Estimated by a model fitted to DFT

compound  symmetry  system  theory  remark  result
HfZrO4  Pc, #7  In-Ga pair (In_{Zr}–Ga_{O}), ordered alloy  ML-estimated HSE  shallow levels aren't counted  transition level above valence band (-2/-3) 4.37 eV
HfO2  Pca2_1, #29  Ti-As pair (Ti_{Hf}–As_{O})  ML-estimated HSE  shallow levels aren't counted  transition level above valence band (+3/+1) 2.32 eV
wurtzite GaN  P63mc  Mg on Ga's site next to W on Ga's site  surrogate HSE  shallow levels aren't counted  transition level above valence band (+2/+1) 1.64 eV
m-ZrO2  -  Co-Nb pair (Co_{i}–Nb_{Zr})  ML-estimated HSE  shallow levels aren't counted  transition level above valence band (+2/+1) 3.5 eV
4H-SiC  P63mc  K on C's site next to interstitial K  surrogate HSE  shallow levels aren't counted  transition level above valence band (+3/+2) 0.39 eV
beta-Si3N4  -  O-Zn pair (O_{i}–Zn_{Si})  ML-HSE  shallow levels aren't counted  transition level above valence band (-2/-4) 3.34 eV
α-Al2O3  R-3c  Se on O's site next to Zr on Al's site  ML-predicted HSE  shallow levels aren't counted  transition level above valence band (-1/-2) 7.98 eV
rutile GeO2  P42/mnm  Ba on Ge's site next to a vacancy of Ge  ML-HSE  shallow levels aren't counted  transition level above valence band (+2/+1) 0.3 eV
h-BN  P6_3/mmc, #194  H-Na pair (H_{i}–Na_{B})  ML-HSE  shallow levels aren't counted  transition level above valence band (+1/0) 0.63 eV
AlN  -  Si-Mo pair (Si_{Al}–Mo_{Al})  surrogate HSE  shallow levels aren't counted  transition level above valence band (0/-1) 5.04 eV